Compound; Theory; Remark; Result
a-P0.8Sc0.2O2.3/GaAs gate stack; ML-r2SCAN with hybrid band edges; "a learned potential made the glass; this method failed a lab check"; barrier height for electrons going from GaAs to P0.8Sc0.2O2.3 4.04 eV
a-Mg0.6Ti0.4O1.4/4H-SiC gate stack; ML-r2SCAN with hybrid band edges; "a learned potential made the glass; this method failed a lab check"; barrier height for electrons going from 4H-SiC to Mg0.6Ti0.4O1.4 -0.03 eV
amorphous Hf0.6Ga0.4O1.1N0.47 on monolayer MoS2; ML-r2SCAN with hybrid band edges; "a learned potential made the glass; this method failed a lab check"; barrier height for electrons going from MoS2 to Hf0.6Ga0.4O1.1N0.47 1.63 eV
a-P0.8In0.2O2.3/4H-SiC gate stack; ML-r2SCAN with hybrid band edges; "a learned potential made the glass; this method failed a lab check"; barrier height for electrons going from 4H-SiC to P0.8In0.2O2.3 3.10 eV
a-Zr0.8Be0.2Te1.8/SiGe3 gate stack; ML-r2SCAN with hybrid band edges; "a learned potential made the glass; this method failed a lab check"; barrier height for electrons going from SiGe3 to Zr0.8Be0.2Te1.8 1.23 eV
amorphous Zn0.9Hf0.1O0.67N0.29 on Si; ML-r2SCAN with hybrid band edges; "a learned potential made the glass; this method failed a lab check"; barrier height for electrons going from Si to Zn0.9Hf0.1O0.67N0.29 -0.62 eV
amorphous HfSnO4 on 4H-SiC; ML-r2SCAN with hybrid band edges; "a learned potential made the glass; this method failed a lab check"; barrier height for electrons going from 4H-SiC to HfSnO4 -0.77 eV
amorphous Zr0.9Hf0.1O2 on Si; ML-r2SCAN with hybrid band edges; "a learned potential made the glass; this method failed a lab check"; barrier height for electrons going from Si to Zr0.9Hf0.1O2 1.11 eV
a-Lu2Hf2O7/1L WSe2 gate stack; ML-r2SCAN with hybrid band edges; "a learned potential made the glass; this method failed a lab check"; barrier height for electrons going from WSe2 to Lu2Hf2O7 2.12 eV
amorphous B2Mg2O5 on GaN; ML-r2SCAN with hybrid band edges; "a learned potential made the glass; this method failed a lab check"; barrier height for electrons going from GaN to B2Mg2O5 3.07 eV
a-Ca0.7Sc0.3O1.15/GaN gate stack; ML-r2SCAN with hybrid band edges; "a learned potential made the glass; this method failed a lab check"; barrier height for electrons going from GaN to Ca0.7Sc0.3O1.15 1.36 eV
a-HfTiO4/InGaAs2 gate stack; ML-r2SCAN with hybrid band edges; "a learned potential made the glass; this method failed a lab check"; barrier height for electrons going from InGaAs2 to HfTiO4 1.91 eV
amorphous Hf0.8P0.2O2.1 on 4H-SiC; ML-r2SCAN with hybrid band edges; "a learned potential made the glass; this method failed a lab check"; barrier height for electrons going from 4H-SiC to Hf0.8P0.2O2.1 1.48 eV
a-Ga0.9Hf0.1O1.13N0.28/1L WS2 gate stack; ML-r2SCAN with hybrid band edges; "a learned potential made the glass; this method failed a lab check"; barrier height for electrons going from WS2 to Ga0.9Hf0.1O1.13N0.28 0.00 eV
a-Al0.7La0.3O1.5/4H-SiC gate stack; ML-r2SCAN with hybrid band edges; "a learned potential made the glass; this method failed a lab check"; barrier height for electrons going from 4H-SiC to Al0.7La0.3O1.5 1.01 eV
a-Ti0.6Pr0.4O1.8/1L MoS2 gate stack; ML-r2SCAN with hybrid band edges; "a learned potential made the glass; this method failed a lab check; 4f levels left out"; barrier height for electrons going from MoS2 to Ti0.6Pr0.4O1.8 2.13 eV
a-Hf0.8Sc0.2O1.9/SiGe3 gate stack; ML-r2SCAN with hybrid band edges; "a learned potential made the glass; this method failed a lab check"; barrier height for electrons going from SiGe3 to Hf0.8Sc0.2O1.9 2.38 eV
a-Ta0.8Y0.2O2.3/4H-SiC gate stack; ML-r2SCAN with hybrid band edges; "a learned potential made the glass; this method failed a lab check"; barrier height for electrons going from 4H-SiC to Ta0.8Y0.2O2.3 0.33 eV
a-Si0.8Be0.2O1.8/InP gate stack; ML-r2SCAN with hybrid band edges; "a learned potential made the glass; this method failed a lab check"; barrier height for electrons going from InP to Si0.8Be0.2O1.8 4.50 eV
amorphous Tm0.9Ba0.1O1.45 on 4H-SiC; ML-r2SCAN with hybrid band edges; "a learned potential made the glass; this method failed a lab check; 4f levels left out"; barrier height for electrons going from 4H-SiC to Tm0.9Ba0.1O1.45 -0.06 eV
a-Ge0.8Si0.2O2/4H-SiC gate stack; ML-r2SCAN with hybrid band edges; "a learned potential made the glass; this method failed a lab check"; barrier height for electrons going from 4H-SiC to Ge0.8Si0.2O2 0.52 eV
a-Nd0.6Ho0.4O0.91N0.39/InGaAs2 gate stack; ML-r2SCAN with hybrid band edges; "a learned potential made the glass; this method failed a lab check; 4f levels left out"; barrier height for electrons going from InGaAs2 to Nd0.6Ho0.4O0.91N0.39 1.80 eV
amorphous Nd1O0.91N0.39 on 4H-SiC; ML-r2SCAN with hybrid band edges; "a learned potential made the glass; this method failed a lab check; 4f levels left out"; barrier height for electrons going from 4H-SiC to Nd1O0.91N0.39 -0.58 eV
a-Si0.7Hf0.3O2/1L MoS2 gate stack; ML-r2SCAN with hybrid band edges; "a learned potential made the glass; this method failed a lab check"; barrier height for electrons going from MoS2 to Si0.7Hf0.3O2 2.81 eV